# Estimates from a network trained on simulations (not simulated directly)

Within ML-r2SCAN with HSE06 band edges, VH2 on Ge(110) (remark: this method failed a lab check) is found to have an E<sub>c</sub> − E<sub>F</sub> at the interface of 0.46 eV.
Rh3Se8 on GaN(0001) was studied in ML-r2SCAN with HSE06 band edges (remark: this method failed a lab check), where its E<sub>c</sub> − E<sub>F</sub> at the interface equals 0.27 eV.
a film of VCoSi on silicon(110) was studied in ML-r2SCAN with HSE06 band edges (remark: this method failed a lab check), where its E<sub>c</sub> − E<sub>F</sub> at the interface equals 0.51 eV.
Within ML-r2SCAN with HSE06 band edges, a film of zirconium monogermanide on 3C-SiC(110) (remark: this method failed a lab check) is found to have an E<sub>c</sub> − E<sub>F</sub> at the interface of 0.48 eV.
a film of vanadium dihydride on silicon(100) was studied in ML-r2SCAN with HSE06 band edges (remark: this method failed a lab check), where its E<sub>c</sub> − E<sub>F</sub> at the interface equals 0.39 eV.
a film of VPd<sub>2</sub> on silicon(110) was studied in ML-r2SCAN with HSE06 band edges (remark: this method failed a lab check), where its E<sub>c</sub> − E<sub>F</sub> at the interface equals 0.63 eV.
ScRe2 on 4H-SiC(0001) was studied in ML-r2SCAN with HSE06 band edges (remark: this method failed a lab check), where its E<sub>c</sub> − E<sub>F</sub> at the interface equals 0.92 eV.
Within ML-r2SCAN with HSE06 band edges, a film of diiron boride on InAlP<sub>2</sub>(001) (remark: this method failed a lab check) is found to have an E<sub>c</sub> − E<sub>F</sub> at the interface of 1.03 eV.
Within ML-r2SCAN with HSE06 band edges, a film of ScAu on zinc oxide (000-1) (remark: this method failed a lab check) is found to have an E<sub>c</sub> − E<sub>F</sub> at the interface of -0.05 eV.
BePd on N-terminated diamond(110) was studied in ML-r2SCAN with HSE06 band edges (remark: this method failed a lab check), where its E<sub>c</sub> − E<sub>F</sub> at the interface equals 2.24 eV.
Within ML-r2SCAN with HSE06 band edges, a film of HfNi<sub>2</sub>Ga on silicon(111), with Pd segregation (remark: this method failed a lab check) is found to have an E<sub>c</sub> − E<sub>F</sub> at the interface of 0.47 eV.
Within ML-r2SCAN with HSE06 band edges, a film of chromium monoboride on InGaAs<sub>2</sub>(110) (remark: this method failed a lab check) is found to have an E<sub>c</sub> − E<sub>F</sub> at the interface of -0.27 eV.
Within ML-r2SCAN with HSE06 band edges, YAu on InP(001) (remark: this method failed a lab check) is found to have an E<sub>c</sub> − E<sub>F</sub> at the interface of 0.02 eV.
LaCu2 on GaAs(001) was studied in ML-r2SCAN with HSE06 band edges (remark: this method failed a lab check), where its E<sub>c</sub> − E<sub>F</sub> at the interface equals 0.28 eV.
Within ML-r2SCAN with HSE06 band edges, Ni on β-Ga2O3(-201) (remark: this method failed a lab check) is found to have an E<sub>c</sub> − E<sub>F</sub> at the interface of 0.78 eV.
a film of ZrPd<sub>3</sub> on AlGaN<sub>2</sub>(0001) was studied in ML-r2SCAN with HSE06 band edges (remark: this method failed a lab check), where its E<sub>c</sub> − E<sub>F</sub> at the interface equals 1.96 eV.
Within ML-r2SCAN with HSE06 band edges, a film of Zr<sub>2</sub>Ni on diamond(110) (remark: this method failed a lab check) is found to have an E<sub>c</sub> − E<sub>F</sub> at the interface of 4.36 eV.
a film of V<sub>3</sub>Ir on beryllium telluride (001) was studied in ML-r2SCAN with HSE06 band edges (remark: this method failed a lab check), where its E<sub>c</sub> − E<sub>F</sub> at the interface equals 2.23 eV.
Within ML-r2SCAN with HSE06 band edges, a film of ZrNi<sub>3</sub> on cadmium selenide (0001) (remark: this method failed a lab check) is found to have an E<sub>c</sub> − E<sub>F</sub> at the interface of -0.45 eV.
a film of HfGe on gallium nitride (10-10) was studied in ML-r2SCAN with HSE06 band edges (remark: this method failed a lab check), where its E<sub>c</sub> − E<sub>F</sub> at the interface equals 0.64 eV.
a film of nitinol on indium arsenide (110) was studied in ML-r2SCAN with HSE06 band edges (remark: this method failed a lab check), where its E<sub>c</sub> − E<sub>F</sub> at the interface equals -0.53 eV.
Within ML-r2SCAN with HSE06 band edges, a film of hafnium trialuminide on germanium(100) (remark: this method failed a lab check) is found to have an E<sub>c</sub> − E<sub>F</sub> at the interface of 0.43 eV.
a film of LaPd<sub>5</sub> on AlGaAs<sub>2</sub>(001) was studied in ML-r2SCAN with HSE06 band edges (remark: this method failed a lab check), where its E<sub>c</sub> − E<sub>F</sub> at the interface equals 0.99 eV.
Within ML-r2SCAN with HSE06 band edges, VIr3 on AlSb(110) (remark: this method failed a lab check) is found to have an E<sub>c</sub> − E<sub>F</sub> at the interface of 0.98 eV.